# Estimates from a network trained on simulations for known or invented materials (not simulated directly)

Crystal	Symmetry	Case	Method	Remark	Result
Ir(111) in contact with Ti2N(110)	-	-	ML-r2SCAN+rVV10	this method failed a lab check	work of separation 4.62 J/m²
PdBi2/single-layer SnO junction	-	-	ML-r2SCAN+rVV10	-	unrelaxed work of separation 0.25 J/m²
(0 1 0) Au2 Ge2 Na4 Se12 Si1 surface	No. 12	from the bulk band edges	ML-DFT-HSE06	-	ionization energy 5.68 eV
BaPtO3/AgSbO3 interface, pseudomorphic on SrTiO3(001)	-	-	an ML model of a dielectric-dependent hybrid+SOC	this method failed a lab check	hole barrier from the first layer into the second -0.48 eV
(01-12) Pb3 Pt8 Sb6 Te7 surface	No. 166	-	ML-DFT-r2SCAN	-	work function 4.53 eV
(10-17) Al4 C6 Zr3 surface	No. 166	-	ML-DFT-r2SCAN	-	work function 4.15 eV
Ga0.6875Al0.3125As/GaP interface, pseudomorphic on AlSb(001)	-	-	ML-HSE06+SOC	this method failed a lab check	electron barrier from the first layer into the second -0.12 eV
Sm4SiGeSe3O7	Cmmm	-	ML-DD-r2SCANH with spin-orbit coupling	4f levels left out	estimated band gap 3.52 eV
BaSi6P2IrRh4	P-6	-	ML-DFT-r2SCAN	-	formation energy -0.71 eV per atom
Te2Ta3Ni3O16	Cc	-	ML-DFT-r2SCAN	without LO-TO splitting	highest zone-center phonon 863 cm⁻¹
MgB2O4	Pbcn	-	ML-r2SCAN+rVV10	-	estimated band gap 5.92 eV
SrNiCuGe	R3m	-	ML-DFT-r2SCAN	without LO-TO splitting	highest zone-center phonon 257 cm⁻¹
CaSnO3/Ca0.5Ba0.5HfO3 interface, pseudomorphic on KTaO3(001)	-	-	an ML model of a dielectric-dependent hybrid+SOC	this method failed a lab check	hole barrier from the first layer into the second -0.35 eV
MgAl2SiN4	I-42m	C on N's site	ML-r2SCAN with HSE06 band edges	further charges may be stable	transition level above valence band (0/-1) 2.48 eV
amorphous 72.6HfO2–22.1ZrO2–5.3Ta2O5 (mol%)	-	-	ML-DFT-r2SCAN	a learned potential made the glass	static dielectric constant 20.4
Cs1 K2 Se4 Ta1	No. 39	-	ML-r2SCAN+rVV10	-	estimated band gap 2.43 eV